## Zn2SiSe4 [Pnma], Zn vacancy, in the growth that favours it most
ML-r²SCAN with HSE06 band edges results
remark: further charges may be stable
formation energy with Fermi level at valence band top (charge -1): 2.20 eV

## orthorhombic Al4Zn2Ag3Rh [Ibam]
ML-r2SCAN meta-GGA results
absorption of a small sphere in water (400 to 700 nm): 13.0 μm²/μm³

## MoHfN4 [P6/mmm]
ML-r2SCAN meta-GGA results
permittivity at 633 nm (ε2): 10.2

## rhombohedral CsTaF3 [R-3]
ML-r²SCAN+rVV10 results
volume: 20.6 Å³/atom